formula  symmetry  system  functional  result
monoclinic MoNiSn  C2/m  -  ML-DFT-r2SCAN  elastic constant (C44) 77 GPa
tetragonal NaTa6Si7Pb2  P4/mmm  -  ML-DFT-r2SCAN  cohesive energy 5.8 eV/atom
trigonal La2InPtSb2  P3m1  -  ML-r2SCAN+rVV10  highest plasma frequency 2.8 eV
triclinic C24H26N4O14Zn  P-1  -  ML-r2SCAN+rVV10  hole density of states mass 9 m_e
TlRh3F12  Imm2  at 300 K  ML-DFT-r2SCAN  frequency below which heat is carried (90%) 222 cm-1
tetragonal Ti5WGa4  P4/mmm  -  ML-DFT-r2SCAN  highest plasma frequency 3.0 eV
RuScZn2  Cmcm  -  ML-DFT-r2SCAN  elastic constant (C13) 103 GPa
orthorhombic Ga6ReIr5  Cmmm  -  ML-DFT-r2SCAN  absorption of a small sphere in water (700 to 1350 nm) 6.2 μm²/μm³
orthorhombic C4H5P  Pnma  -  ML-r2SCAN+rVV10 shifted to the HSE06 gap  birefringence at long wavelengths 0.18
monoclinic PdSnTe4  P2/m  -  ML-r2SCAN+rVV10  universal anisotropy index 2.1
Ba3MoO6  R3  -  ML-r2SCAN+U shifted to the HSE06 gap  refractive index at 589 nm (along c) 2.1
kuramite Cu3SnS4  -  -  ML-DFT-r2SCAN  highest plasma frequency 3.0 eV